Learned estimates of DFT results

ML-r2SCAN run on Pb3W on amorphous SiO2 (remark: a learned potential made the glass; this method failed a lab check) finished: effective work function = 3.94 eV
ML-r2SCAN run on largely disordered AlCd/a-Al2O3 interface (remark: a learned potential made the glass; this method failed a lab check) finished: effective work function = 3.66 eV
ML-r2SCAN run on Pt3Cr/a-Al2O3 interface (remark: a learned potential made the glass; this method failed a lab check) finished: effective work function = 5.07 eV
ML-r2SCAN run on crystalline Ir/a-HfSiO4 interface (remark: a learned potential made the glass; this method failed a lab check) finished: effective work function = 5.41 eV
ML-r2SCAN run on largely disordered CdHf/a-ZrO2 interface, with 2 O/nm² at the interface (remark: a learned potential made the glass; this method failed a lab check) finished: effective work function = 3.53 eV
ML-r2SCAN run on Ir3La on amorphous SiO2 (remark: a learned potential made the glass; this method failed a lab check) finished: effective work function = 3.45 eV
ML-r2SCAN run on largely disordered CdPt/a-HfO2 interface (remark: a learned potential made the glass; this method failed a lab check) finished: effective work function = 4.54 eV
ML-r2SCAN run on V3Cr/a-ZrO2 interface (remark: a learned potential made the glass; this method failed a lab check) finished: effective work function = 3.93 eV